Compound & Space group & Theory & Result \\
\hline
Bi$_4$CaGe$_3$O$_{13}$ & P6$_3$ & ML-r2SCAN & cohesive energy with spin-orbit coupling 4.38 eV/atom \\
SnAuMn$_6$ & I4$_1$/amd & ML-r2SCAN & Young's modulus 117 GPa \\